Properties predicted by machine learning for possibly hypothetical materials (not simulated directly):

With ML-r2SCAN meta-GGA, we obtain for Er3Rh2Ge3 (Cmcm) a speed of sound (longitudinal) of 4.45 km/s.